Crystal	Symmetry	Method	Long-wavelength refractive index
TlAgHfS3	P21/m	ML-r2SCAN shifted to the HSE06 gap	2.80